Estimates for ideal, clean interfaces

| Compound | Theory | Remark | Work of separation per unit area [J/m2] |
|---|---|---|---|
| rhombohedral RbHoS2(0001)/wurtzite CuI(10-10) junction | ML-estimated r2SCAN+rVV10 | - | 0.3 |
| tetragonal TaAs(101)/hexagonal Mo2GaC(10-10) junction | ML-estimated r2SCAN+rVV10 | - | 2.3 |
| P63/mmc Sm(0001) on R-3m RbTmS2(10-14) | ML-estimated r2SCAN+rVV10 | this method failed a lab check: work of separation | 1.4 |
| hexagonal Ru(10-10)/orthorhombic HfSi2(021) junction | ML-estimated r2SCAN+rVV10 | - | 4.8 |
| P63/mmc Tb(10-10) on Pnnm OsP2(010) | ML-estimated r2SCAN+rVV10 | this method failed a lab check: work of separation | 3.3 |
| fcc Pb(111)/rock-salt ThP(100) junction | ML-estimated r2SCAN+rVV10 | - | 1 |
| cubic V3Sb(111)/hexagonal WC(10-10) junction | ML-estimated r2SCAN+rVV10 | - | 4.5 |
| orthorhombic Sr2In2O5(100)/cubic RbH(110) junction | ML-estimated r2SCAN+rVV10 | - | 1.7 |
| Fm-3m NiSi2(111) on R-3m Sb(01-15) | ML-estimated r2SCAN+rVV10 | - | 0.8 |
| cubic BaMoO3(100)/orthorhombic CaZrO3(010) junction | ML-estimated r2SCAN+rVV10 | this method failed a lab check: work of separation | 2.7 |
| rhombohedral As(0001)/trigonal AgScSe2(10-10) junction | ML-estimated r2SCAN+rVV10 | this method failed a lab check: work of separation | 0.5 |
| cubic ScSe(100)/tetragonal Ba2ZnN2(001) junction | ML-estimated r2SCAN+rVV10 | this method failed a lab check: work of separation | 0.8 |